Properties predicted by machine learning for materials that may not exist (not calculations):

Compound & Space group & Method & Remark & Maximum zone-center phonon frequency (no LO-TO splitting) [1/cm] \\
\hline
ZnCuAu$_{4}$F$_{16}$ & No. 124 & ML-r2SCAN meta-GGA & without LO-TO splitting & 641 \\
Li$_{4}$Al$_{3}$Si$_{3}$O$_{12}$Br & No. 218 & ML-r2SCAN meta-GGA & without LO-TO splitting & 1058 \\
ordered Ga$_{0.2}$In$_{0.8}$Sb & No. 44 & ML-HSEsol & without LO-TO splitting & 209 \\
Ca2TeGaO6 & P2_1/c, monoclinic & ML-r2SCAN meta-GGA & without LO-TO splitting & 681 \\